Estimates, from a fitted model

Each compound, then its ML-estimated bulk modulus [GPa]
Sr2Al8C8Ge 135
FeZn5 104
Na<sub>2</sub>Mo<sub>0.25</sub>GeW<sub>2.75</sub>O<sub>8</sub> 125
Dy<sub>2</sub>SrFe<sub>2</sub>O<sub>7</sub> 164
ZrTi2 98
Zn(AlH<sub>4</sub>)<sub>2</sub> 14.5
SrReH<sub>9</sub> 26.5
K<sub>2</sub>FeTiO<sub>5</sub> 64